Crystal, Symmetry, Functional, R(633 nm) [%]
Ca5YTi2Ni3Sn3, "P4mm, tetragonal", ML-r2SCAN meta-GGA, 48.6